## La4CTe3 [P2/c]
ML-DFT-r2SCAN results
shear modulus of elasticity: 31 GPa

## niobium dinitride (NbN$_2$) [Pnma, No. 62]
ML-r2SCAN+D4 results
shear modulus of elasticity: 133 GPa

## In$_6$SiGe$_2$S$_3$ [I-42d, No. 122]
ML-DFT-r2SCAN results
shear modulus of elasticity: 24 GPa

## ZrPd$_5$Au$_6$ [Cmmm, No. 65]
ML-DFT-r2SCAN results
shear modulus of elasticity: 45 GPa